Approximate values from a learned model for real and hypothetical materials (not first-principles results)

We ran ML-r2SCAN+rVV10 on a (1 1 0)-oriented ZnCs2GeTe4 surface [No. 121] and found that its ionisation energy is 2.98 eV.

When Al-Si-O-N glass (cation ratio Al:Si = 52:48, N/(N+O) = 0.39) is calculated with ML-HSE06 (remark: a learned potential made the glass), the estimated E_gap (incl. tail states) is 4.29 eV.

We ran ML-r2SCAN+rVV10 on LiBr (100) [Fm-3m]/Mg2Sn (111) [Fm-3m] (remark: this method failed a lab check) and found that its work per unit area to separate the interface into two free surfaces is 0.37 J/m2.

When Sn–Ge–Se glass (33 at.% Sn, 32 at.% Ge and 35 at.% Se) is calculated with ML-r2SCAN+rVV10 (remark: a learned potential made the glass), the ΔEf is -0.09 eV atom⁻¹.

We ran ML-r2SCAN+rVV10 with HSE06 band edges on a Sc_Hf center in HfS2 [No. 164] (remark: further charges may be stable) and found that its trap level Et − Ev (0/-) is 0.01 eV.

When the junction between ZnSe and InSb0.375P0.625, coherently strained to (001)-oriented Si0.25Ge0.75 is calculated with ML-HSE06+SOC (remark: this method failed a lab check), the conduction band offset of InP0.625Sb0.375 with respect to ZnSe is -0.39 eV.

We ran ML-r2SCAN on a (2 0 -1)-oriented Cu4LaCa surface [No. 12] and found that its E_vac − EF is 2.72 eV.

When Zn26NiO27 [No. 216] is calculated with ML-HSE06, the estimated bandgap is 1.88 eV.

We ran ML-r2SCAN+rVV10 on BaSiF6 (11-20) [R-3m]/ZnS (10-10) [P6_3mc] [4H polytype] (remark: this method failed a lab check) and found that its work per unit area to separate the interface into two free surfaces is 0.35 J/m2.

When P63/mmc Re(10-11) on P63/mmc SrCuAs(0001) is calculated with ML-r2SCAN+rVV10 (remark: this method failed a lab check), the work per unit area to separate the interface into two free surfaces is 1.64 J/m2.

When NpAm3Pr12Te6Se2 [No. 71] is calculated with ML-r2SCAN+rVV10, the G is 29.0 GPa.

When Re2Sn [No. 139] is calculated with ML-r2SCAN, the estimated bandgap is 0.00 eV.

We ran ML-r2SCAN on the (130) surface of Ba(BrO3)2 [Fdd2] and found that its γ_surf is 0.28 J/m2.

We ran ML-HSE06 on Co3VMn5Ba3Cl24 [No. 2] and found that its estimated bandgap is 3.00 eV.

When InSe (0001) [R3m]/BiSe2 (10-1) [C2/m] is calculated with ML-r2SCAN+rVV10 (remark: this method failed a lab check), the work per unit area to separate the interface into two free surfaces is 0.26 J/m2.

We ran ML-r2SCAN with HSE06's shift on amorphous Al43La38Si19 oxide (remark: a learned potential made the glass; this method failed a lab check) and found that its estimated Tauc bandgap Eg is 6.09 eV.

When Hg3Tl2F8 [No. 12] is calculated with ML-r2SCAN (remark: without LO-TO splitting), the top zone-centre optical mode is 396 cm⁻¹.

We ran ML-r2SCAN on hafnium tellurium oxide glass (Te/(Hf+Te) = 0.44) (remark: a learned potential made the glass) and found that its total dielectric constant (electronic + ionic) is 17.2.

When W6Rh6Ni7Nb2Ta4 [No. 51] is calculated with ML-r2SCAN, the G is 118 GPa.

We ran ML-r2SCAN+rVV10 on the (111) surface of Cs3Al2P3 [P21/m] and found that its ionisation energy is 2.36 eV.

We ran ML-HSE06 on PoTi3O8 [No. 13] and found that its formation energy is -2.60 eV atom⁻¹.

We ran ML-r2SCANh on Gd3MgAlS7 [P63] and found that its electronic dielectric constant is 5.90.

When PdRh5Y6 [No. 65] is calculated with ML-r2SCAN, the formation energy is -0.88 eV atom⁻¹.

When a pair of Y_Ti and Ti_Y antisite defects in TiYO3 [No. 29] (charge: 0) is calculated with ML-r2SCAN+U, the antisite pair formation energy (nearby sites) is 2.17 eV.